Properties predicted by machine learning for possibly hypothetical materials (not simulated directly):

ML-r2SCAN gives Y and Ag on each other's sites in Y2AgGa in P2_1/m (charge: 0) an energy required to interchange two atoms on nearby lattice sites of 1.9 eV.

ML-r2SCAN predicts that Fe and W on each other's sites in WFe3 in P-4c2 (charge: 0) has an energy required to interchange two atoms on nearby lattice sites of -0.2 eV.

ML-r2SCAN predicts that Ga and Bi on each other's sites in Sr4GaBi4 in P42/nmc (charge: 0) has an energy required to interchange two atoms on nearby lattice sites of 1.4 eV.

ML-r2SCAN predicts that Ru and Sr on each other's sites in Sr4RuO6 in R-3c (charge: 0) has an energy required to interchange two atoms on nearby lattice sites of 3.2 eV.

ML-r2SCAN gives Sr and Pt on each other's sites in SrMgPt in P4/nmm (charge: 0) an energy required to interchange two atoms on nearby lattice sites of 5.1 eV.

ML-r2SCAN gives V and Zr on each other's sites in Zr12Sn3VO32 in I-42m (charge: 0) an energy required to interchange two atoms on nearby lattice sites of 1.2 eV.

ML-r2SCAN predicts that Al and Rh on each other's sites in RhAl3 in P4_2/mnm (charge: 0) has an energy required to interchange two atoms on nearby lattice sites of 2.0 eV.

ML-r2SCAN+rVV10 gives Co and Ag on each other's sites in AgCoSe2 in R3m (charge: 0) an energy required to interchange two atoms on nearby lattice sites of 1.1 eV.